Approximate values: calculated results with some random noise added.

Note that the approximate HSE E_bind (neutral pair from neutral constituents, > 0 is attractive) for an O–N defect pair (O_i–N_i) in diamond cubic Si (Fd-3m) is about 1.81 eV.
The approximate r²SCAN prediction for the ΔEm ([0 0 1] direction) of interstitial Fe diffusion in α-quartz GeO2 (q = +3, unpaired electrons: 5) is about 0.36 eV.
In the case of a P–B defect pair (P_C–B_C) in 4H-SiC, the (+/0) level relative to the valence band maximum from approximate r²SCAN is 0.16 eV.
When a vacancy of N next to a vacancy of Si in beta-Si3N4 (P63/m) is treated with approximate HSE, the metastable (−/2−) level's depth below the conduction band minimum is 3.36 eV.
For a system consisting of Sb in place of As or P at the interface of In0.5Ga0.5As on InP(001) (1.43×10¹⁴ per cm²), the approximate r²SCAN E(solute at interface) − E(solute in bulk InP) is -0.01 eV.
The approximate r²SCAN prediction for the change in the band offsets of AlN relative to GaN of Sb replacing N at the interface between AlN and the GaN(0001) substrate (0.71×10¹⁴ per cm²) is about -0.07 eV.
For R3m ZrCl2(0001) on Fd-3m ZnCr2O4(111), the conduction-band edge of ZrCl2 above that of ZnCr2O4 at the approximate r²SCAN+rVV10 with HSE06 band edges level of theory is -0.30 eV.
What does approximate HSE give for the E_bind (neutral pair from neutral constituents, > 0 is attractive) of La on Hf's site next to N on O's site in HfSiO4 (I41/amd)? 1.04 eV.
Note that the approximate HSE E_bind (neutral pair from neutral constituents, > 0 is attractive) for a H–H defect pair (H_i–H_i) in zircon-type ZrSiO4 is 3.89 eV.
With exchange and correlation described by approximate r²SCAN, the E(solute at interface) − E(solute in bulk GaAs) for Se in place of As at the interface of Al0.25Ga0.75As on GaAs(001) (1.56×10¹⁴ per cm²) is -0.06 eV.
For a vacancy–La defect pair (V_F–La_Ca) in CaF2 (Fm-3m), we find the approximate r²SCAN E_bind (La_Ca^+ + V_F^0 ⇌ (La_Ca-V_F)^+, > 0 is attractive) to be 0.0 eV.
Our approximate r²SCAN (VASP, relaxed, cutoff ev: 450, datasets: semicore) estimate of the electron Schottky barrier shift ΔφBn for a substitutional gallium impurity at the amorphous-Ti0.50Si0.50-on-Si contact (sample 9, atomic plane 2, Si site 4, first shell of 2 Ti and 4 Si) is about 0.10 eV.
Q: What is the approximate HSE E_bind (La_Al^0 + Y_Al^0 + 2 e⁻ ⇌ (La_Al-Y_Al)^2-, > 0 is attractive) for La on Al's site next to Y on Al's site in α-Al2O3 (R-3c) (remark: some electrons of La_Al–Y_Al(-2) may be the host's own)? A: -0.06 eV.
For a Zn–Mg defect pair (Zn_Ga–Mg_Ga) in monoclinic Ga2O3, the E_bind (neutral pair from neutral constituents, > 0 is attractive) expected from approximate HSE is 0.35 eV.
Here the lowest energy found at a separation of 3.92 Å relative to the nearest-neighbor pair (charge state 0) for F on O's site next to Sc on Hf's site in monoclinic HfO2 (P21/c) is given by approximate r²SCAN as 0.3 eV.
